Surrogate-model predictions

Task: estimate the ML-DFT-HSE06 result for the (Mg$_\text{Zr}$–Cu$_\text{i}$) defect complex in monoclinic zirconium dioxide in P2$_{1}$/c.
Answer: binding energy (positive if they attract) (Mg_Zr(-2) + Cu_i(+2) → Mg_Zr–Cu_i(0)) 1.67 eV

Task: estimate the ML-DFT-HSE06 result for the (Y$_\text{C}$–K$_\text{i}$) defect complex in 4H-silicon carbide.
Answer: binding energy (positive if they attract) (between neutral defects) 2.26 eV

Task: estimate the ML-estimated DFT-HSE06 result for the (B$_\text{Ga}$–B$_\text{Ga}$) defect complex in gallium nitride.
Answer: binding energy (positive if they attract) (between neutral defects) -0.05 eV

Task: estimate the surrogate DFT-HSE06 result for the (Ta$_\text{Al}$–V$_\text{Al}$) defect complex in α-aluminum oxide.
Answer: binding energy (positive if they attract) (between neutral defects) 9.94 eV

Q: What does ML-predicted DFT-HSE06 give for the (Cu$_\text{Hf}$–Zr$_\text{Hf}$) defect complex in o-hafnia in Pca2$_{1}$?
A: The binding energy (positive if they attract) (Fermi level at the host's own trapped hole's level) is 0.1 eV.

Q: What does ML-estimated DFT-HSE06 give for Hf on Zn's site next to a vacancy of O in InGaZnO4 in P2/m (an ordered alloy)?
A: The binding energy (positive if they attract) (Hf_Zn(+2) + v_O(+2) → Hf_Zn–v_O(+4)) is -1.24 eV.

Task: estimate the ML-DFT-HSE06 result for S on C's site next to interstitial Mn in C in Fd-3m.
Answer: binding energy (positive if they attract) (between neutral defects) 3.07 eV

Task: estimate the ML-estimated DFT-HSE06 result for the (K$_\text{In}$–W$_\text{In}$) defect complex in indium phosphide.
Answer: binding energy (positive if they attract) (Fermi level at the valence band's top) 0.8 eV

Q: What does surrogate DFT-HSE06 give for the (Sn$_\text{Si}$–Te$_\text{O}$) defect complex in low quartz (silica)?
A: The binding energy (positive if they attract) (Sn_Si(-1) + Te_O(-1) → Sn_Si–Te_O(-2)) is 0.96 eV.

Task: estimate the ML-predicted DFT-HSE06 result for C on S's site next to Mg on W's site in 2H-WS2 in P63/mmc.
Answer: binding energy (positive if they attract) (C_S(0) + Mg_W(-1) → C_S–Mg_W(-1)) 0.78 eV

Task: estimate the ML-estimated DFT-HSE06 result for the (C$_\text{Si}$–O$_\text{Si}$) defect complex in silicon.
Answer: binding energy (positive if they attract) (C_Si(0) + O_Si(+1) → C_Si–O_Si(+1)) 0.99 eV

Q: What does estimated DFT-HSE06 give for the (Sc$_\text{Ga}$–V$_\text{Ga}$) defect complex in beta-gallium(III) oxide in C2/m?
A: The binding energy (positive if they attract) (between neutral defects) is 0 eV.

Task: estimate the ML-DFT-HSE06 result for Al on Zn's site next to B on Zn's site in zinc-blende ZnS in F-43m.
Answer: binding energy (positive if they attract) (between neutral defects) 0.92 eV

Q: What does estimated DFT-HSE06 give for the (Cu$_\text{i}$–Cu$_\text{i}$) defect complex in hexagonal boron nitride?
A: The binding energy (positive if they attract) (Cu_i(+1) + Cu_i(+1) → Cu_i–Cu_i(+2)) is -0.79 eV.

Task: estimate the ML-estimated DFT-HSE06 result for the (Ca$_\text{La}$–Si$_\text{O}$) defect complex in A-lanthana.
Answer: binding energy (positive if they attract) (Ca_La(-1) + Si_O(-1) → Ca_La–Si_O(-2)) 0.21 eV

Q: What does ML-estimated DFT-HSE06 give for the (C$_\text{Zr}$–Te$_\text{O}$) defect complex in zirconium silicate in I4$_{1}$/amd?
A: The binding energy (positive if they attract) (C_Zr(+1) + Te_O(+3) → C_Zr–Te_O(+4)) is 3.43 eV.